Crystal & Space group & System & Theory & Remark & Result \\
\hline
Bi$_3$AsSe$_6$ & P2$_1$/m & - & ML-r2SCAN+rVV10 & - & hole mass 0.9 m_e \\
LaNi$_3$/Ga$_2$AsSb (001) & - & - & ML-r2SCAN meta-GGA & - & interface energy -1.1 J/m² \\
W$_2$B/AlGaN$_2$ (0001) & - & - & ML-r2SCAN with HSE06 band edges & this method failed a lab check & electron barrier 1.4 eV \\
Ag$_2$BiS$_3$ (silver bismuth sulfide) & P-1 & migration of the sulfur vacancy, path: the easiest & ML-r2SCAN on a learned potential's paths & - & migration barrier 0.7 eV \\
amorphous Ge2Nb2O9 on InGaAs2 & - & - & ML-r2SCAN with hybrid band edges & a learned potential made the glass; this method failed a lab check & electron barrier 1.8 eV \\
Hg$_2$GeTe$_4$ & P2$_1$2$_1$2$_1$ & temperature: 300 & ML-r2SCAN+rVV10 & - & mean lattice thermal conductivity with one isotope of each element at 300 K by the Boltzmann equation in r2SCAN 0.5 W/(m K) \\
Li$_2$CeAs$_2$ (lithium cerium arsenide) & P-3m1 & - & ML-DD-RSH-CAM with spin-orbit coupling & - & predicted band gap 1.3 eV \\
ZnB9N & R-3m & - & ML-HSE06 hybrid DFT & - & electronic permittivity 7.5 \\
Cd2CoF6 & P-31m & - & ML-HSE06 hybrid DFT & - & predicted band gap 3.7 eV \\
Pd$_3$Pb$_2$Sb (palladium lead antimonide) & P6$_3$/mmc & - & ML-r2SCAN meta-GGA & - & plasma frequency 5.3 eV \\
V$_5$GaAgO$_{15}$ (vanadium gallium silver oxide) & P321 & neutral Va$_{\mathrm{V}}$, under vanadium-rich conditions & ML-r2SCAN meta-GGA & - & formation energy 10.9 eV \\
Bi$_2$SeO$_6$ (130) & Cmce & from the bulk band edges & ML-r2SCAN meta-GGA & - & ionization energy 6.7 eV \\
MgBe$_7$Si$_4$Ge$_4$N$_{16}$ & I-4 & - & ML-r2SCAN meta-GGA & without LO-TO splitting & highest zone-center phonon frequency 925 cm-1 \\
Cd$_2$GeS$_4$ (111) & Fd-3m & from the bulk band edges & ML-r2SCAN+rVV10 & - & ionization energy 5.6 eV \\
copper (Cu) & Fm-3m & Hf at infinite dilution & ML-r2SCAN meta-GGA & - & heat of solution from its element 0.6 eV \\
amorphous Sn38Te62 & - & - & ML-r2SCAN+rVV10 & a learned potential made the glass & density 6.0 g/cm³ \\
CdS$_2$ (cadmium sulfide) & C2/m & (100)-oriented surface & ML-r2SCAN meta-GGA & - & surface energy 0.3 J/m2 \\
crystalline Os$_3$MoN$_4$/HfSiO$_4$ interface, with 7 interfacial O atoms per nm² & - & - & ML-r2SCAN meta-GGA & a learned potential made the glass; this method failed a lab check & effective work function 5.9 eV \\
β-Al1.5Ga0.5O3/β-Al0.5In0.25Ga1.25O3 on β-AlGaO3(010) & - & - & an ML model of a dielectric-dependent hybrid + SOC & this method failed a lab check & electron barrier from the first layer into the second -1.4 eV \\
CoNi$_2$Ge$_6$ (cobalt nickel germanide) & Immm & (031)-oriented surface & ML-RPBE & - & adsorption energy of N by RPBE 1.1 eV \\
C$_4$H$_8$F$_2$O$_6$Ba$_2$S$_2$ & C2/c & - & ML-r2SCAN+rVV10 & - & shear modulus 15 GPa \\
Au (001) in contact with rhombohedral oxyfluoride-structured YOF (0001) & - & - & ML-r2SCAN+rVV10 with HSE06 band edges & - & electron barrier 3.9 eV \\
intermetallic La$_2$Y$_2$RuRh (001) & P-4 & - & ML-r2SCAN meta-GGA & - & work function 2.7 eV \\
BaSeO$_3$·3H$_2$O & P2$_1$3 & - & ML-GGA-PBEsol & - & shear modulus 12 GPa \\